Surrogate-model predictions

surrogate r²SCAN+rVV10 predicts that tetragonal PdHg(110) on top of cubic Co2MnGe(110) has a separation work of 2.61 J m-2.